Machine-learning estimates, not calculations

Formula	Functional	Remark	Result
cubic V3Ge(100) with a tetragonal Mo5Si3(110) overlayer	ML-predicted r2SCAN+rVV10	-	interface separation energy 4.3 J/m2
cubic SrTiO3(110) with a hexagonal CaP(10-10) overlayer	ML-predicted r2SCAN+rVV10	-	interface separation energy 1.4 J/m2
cubic MgRh2O4(100) with a cubic ErSb(100) overlayer	ML-predicted r2SCAN+rVV10	this method failed a lab check: work of separation	interface separation energy 3.4 J/m2
fcc Th(111) with a hexagonal Mo2GaC(10-12) overlayer	ML-predicted r2SCAN+rVV10	-	interface separation energy 3.4 J/m2
F-43m GaAs(110) on Pbca PdS2(001)	ML-predicted r2SCAN+rVV10	-	interface separation energy 0.3 J/m2
P4/mmm TiAlN2(110) [rock salt (100)] on Fm-3m Ac(100)	ML-predicted r2SCAN+rVV10	-	interface separation energy 1.4 J/m2
rhombohedral Ba2NF(10-14) with a bcc Na(110) overlayer	ML-predicted r2SCAN+rVV10	this method failed a lab check: work of separation	interface separation energy 0.3 J/m2
I41/amd Sn(100) on P63/mmc AlTi4N3(0001)	ML-predicted r2SCAN+rVV10	-	interface separation energy 3.5 J/m2
stannite Cu2CdGeTe4(001) with a tetragonal CuAu(001) overlayer	ML-predicted r2SCAN+rVV10	this method failed a lab check: work of separation	interface separation energy 1.8 J/m2
CoAl(110)–Ta-terminated CuAl2-structured Ta2B(001) interface	ML-predicted r2SCAN+rVV10	this method has passed no lab check, and failed one on pairs that react	work of interfacial separation per unit area 4.5 J/m2
C15 YNi2(111) with a cubic SrMg(100) overlayer	ML-predicted r2SCAN+rVV10	-	interface separation energy 2.5 J/m2
CsCl-type TbZn(111) with an orthorhombic ZrPtGe(001) overlayer	ML-predicted r2SCAN+rVV10	-	interface separation energy 3.4 J/m2
Sr(111)–TiSi2(001) (C54 type) interface	ML-predicted r2SCAN+rVV10	this method has passed no lab check, and failed one on pairs that react	work of interfacial separation per unit area 1.6 J/m2
cubic ZnS(110) with a trigonal Te(10-10) overlayer	ML-predicted r2SCAN+rVV10	-	interface separation energy 0.2 J/m2
cubic ScAs(100) with a fluorite-type NiSi2(111) overlayer	ML-predicted r2SCAN+rVV10	-	interface separation energy 1.1 J/m2
cubic SrTl(111) with a C15 ScNi2(100) overlayer	ML-predicted r2SCAN+rVV10	-	interface separation energy 2 J/m2
P6/mmm FeSn(10-10) on Pm-3m SmRh(100)	ML-predicted r2SCAN+rVV10	-	interface separation energy 3.4 J/m2
Pnma SrNbO3(100) on Pm-3m NbO(100)	ML-predicted r2SCAN+rVV10	-	interface separation energy 2.4 J/m2
cubic K2PtCl6(100) with a tetragonal MnGa(001) overlayer	ML-predicted r2SCAN+rVV10	this method failed a lab check: work of separation	interface separation energy 0.7 J/m2
hexagonal MnBi(10-10) with a bcc K(110) overlayer	ML-predicted r2SCAN+rVV10	-	interface separation energy 0.9 J/m2
bcc Ta(100) with a hexagonal Sc5Ge3(0001) overlayer	ML-predicted r2SCAN+rVV10	-	interface separation energy 2.9 J/m2
monoclinic NdS2(010) with a cubic RbF(100) overlayer	ML-predicted r2SCAN+rVV10	-	interface separation energy 0.6 J/m2
Pt3Sn(111)–zircon-structured YVO4(100) interface	ML-predicted r2SCAN+rVV10	this method failed a lab check: a work of adhesion's change between two substrates	work of interfacial separation per unit area 0.6 J/m2
cubic PrB6(111) with a cubic ErSb(100) overlayer	ML-predicted r2SCAN+rVV10	-	interface separation energy 1.1 J/m2